Task: estimate the ML-r2SCAN result for a (001) slab of Na2ZnIn3 in Cm.
Answer: work function φ 3.12 eV